* CuAu8In2 [C2/m]: ML-DFT-r2SCAN plasma frequency 6.81 eV
* interface of AlGaAs (Al content 25%) with In0.625Al0.375As0.6875P0.3125, (001) orientation, at the in-plane lattice constant of InP: ML-HSE06 + SOC (remark: this method failed a lab check) hole barrier from the first layer into the second 0.34 eV
* tetragonal Ba2ThSc2Ag5O4 [No. 115]: ML-DFT-r2SCAN plasma frequency 3.19 eV
* monoclinic K2Ni(SB4)2·6H2O [No. 14]: ML-DFT-HSE06 predicted band gap 3.99 eV
* hexagonal Zr4AgC3 [No. 194], (10-10) surface plane: ML-DFT-r2SCAN work function 3.41 eV
* tetragonal TlSF [No. 92]: ML-DFT-r2SCAN hole mass 1.21 m_e
* interface of β-Al0.75In0.5Ga0.75O3 with β-(Al0.75In0.25)2O3, (010) orientation, at the in-plane lattice constant of β-Al1.25In0.5Ga0.25O3: an ML model of a dielectric-dependent hybrid + SOC (remark: this method failed a lab check) electron barrier from the first layer into the second 0.86 eV
* Zr (10-10) (P63/mmc)/Al2O3 (100) (C2/m) stack: ML-r²SCAN+rVV10 with HSE06 band edges (remark: this method failed a lab check) electron barrier 1.60 eV
* AlGaN2 (10-10) covered by NiGa: ML-DFT-r2SCAN interface energy 1.62 J/m²
* La3AsSe3 [R3c], (01-15) surface: ML-r²SCAN+rVV10 surface energy 0.95 J/m²
* tetragonal TbCu4Al8 [No. 139]: ML-DFT-PBEsol (remark: 4f levels left out) predicted band gap 0.00 eV
* ZnS (110) (F-43m)/BaAgP (10-12) (P63/mmc) heterointerface: ML-r²SCAN+rVV10 with HSE06 band edges valence offset (film less substrate) -1.94 eV